Rough figures, taken from calculations and perturbed at random.

For a lanthanum dopant on a zirconium site in baddeleyite (zirconium(IV) oxide), the (0/-) acceptor level above the valence band expected from approximate PBE0 is 1.2 eV.
The predicted (0/-) acceptor level above the valence band for a gallium-on-arsenic antisite paired with a zinc dopant on a gallium site in zincblende gallium monoarsenide (F-43m), using approximate DFT-r2SCAN, is about 0.36 eV.
Question: For an aluminum-site vacancy paired with interstitial hydrogen in corundum (aluminum(III) oxide) (remark: the host may rearrange around v_Al–H_i(+1)), what is the (+/0) donor level above the valence band in approximate PBE0? Answer: 1.4 eV.
In the case of a carbon dopant on an oxygen site paired with a carbon dopant on an oxygen site in alpha-aluminum(III) oxide (R-3c) (remark: a level of C_O–C_O may be missing), the (+/0) donor level above the valence band from approximate DFT-HSE06 is about 4.1 eV.
In the approximate DFT-r2SCAN description of a strontium dopant on a hafnium site paired with a strontium dopant on a hafnium site in monoclinic hafnium zirconate (Pc, compositionally ordered alloy) (remark: the host may rearrange around Sr_Hf–Sr_Hf(0)), the (0/2-) transition level above the valence band is 1.0 eV.
Density functional theory with approximate DFT-r2SCAN puts the (5+/3+) transition level above the valence band for Ge on Ga's site next to N on O's site in beta-Ga2O3 (C2/m) (remark: Ge_Ga–N_O(+5) is lower with its parts further apart; Ge_Ga–N_O(+5) may not be converged; the host may rearrange around Ge_Ga–N_O(+3)) at about -0.56 eV.
Using approximate DFT-HSE06, we find that the (2+/+) double donor level above the valence band for a phosphorus dopant on a carbon site paired with a carbon-site vacancy in 4H-carborundum is about 1.30 eV.
[approximate DFT-HSE06] The (0/2-) transition level above the valence band for a gallium dopant on an aluminum site paired with a lanthanum dopant on an aluminum site in corundum (aluminum(III) oxide) is about 7.4 eV.
The (2+/+) double donor level above the valence band that approximate PBE0 assigns to a zinc dopant on an aluminum site paired with a zirconium dopant on an aluminum site in alpha-aluminum(III) oxide (R-3c) is about 0.7 eV.
This section concerns a lanthanum dopant on a zirconium site paired with a niobium dopant on a zirconium site in monoclinic zirconium(IV) oxide (P2$_1$/c) (remark: the host may rearrange around La_Zr–Nb_Zr(+2)), whose (2+/+) double donor level above the valence band in approximate PBE0 is 0.24 eV.
For reference, the approximate PBE0 (3+/+) transition level above the valence band for a carbon dopant on an oxygen site in monoclinic hafnium(IV) oxide is 3.2 eV.
Modelling a carbon dopant on an oxygen site paired with a nitrogen dopant on an oxygen site in low quartz (silicon(IV) oxide) (remark: C_O–N_O(+3) may not be converged; the host may rearrange around C_O–N_O(+3)) with approximate DFT-HSE06, one finds that the (3+/+) transition level above the valence band is about 1.56 eV.
If you need the (-/2-) double acceptor level above the valence band for an iron dopant on a gallium site paired with a gallium-site vacancy in wurtzite gallium mononitride (P6$_3$mc), approximate DFT-r2SCAN gives about 0.83 eV.
Using approximate PBE0, we find that the (0/2-) transition level above the valence band for an antimony dopant on a tin site paired with a tin-site vacancy in cassiterite (tin(IV) oxide) (remark: the host may rearrange around Sb_Sn–v_Sn(0); Sb_Sn–v_Sn can rearrange into a lower defect) is 2.3 eV.
[approximate DFT-HSE06] The (4+/3+) transition level above the valence band for N on O's site next to Ti on Zr's site in monoclinic ZrO2 (P21/c) is 1.12 eV.
Next is a carbon dopant on an oxygen site paired with a zirconium dopant on an aluminum site in alpha-aluminum(III) oxide (R-3c), where approximate DFT-r2SCAN puts the (0/-) acceptor level above the valence band at about 4.05 eV.
